ML-r2SCAN predicts that ZnCs₂Si (Cmcm) (temp. 300 K) has a lattice thermal conductivity without isotope scattering of 0.71 W m-1 K-1.
ML-r2SCAN predicts that a (511)-oriented surface of Co₃Hf₂Gd₅Si₃ (F4̄3m) has an E_vac − E_F of 3.17 eV.
ML-r²SCAN+rVV10 predicts that monolayer GaS on Tl(0001) has an unrelaxed separation energy per unit area of 0.32 J/m^2.
ML-HSE06 gives VBaSi₃O₉ (Cc) an estimated band gap E_g of 3.35 eV.